compound; symmetry; case; theory; result
cubic PbTe(110)/rhombohedral KLuS₂(101̄4) interface, fit 2; -; -; ML-r²SCAN+rVV10; dipole potential step across the interface 0.62 eV
hexagonal GaNb₄C₂S; P6̄m2, #187; Va_{Ga}× center, Ga-rich chemical potentials; ML-r2SCAN; change in total magnetic moment 0.00 μ_B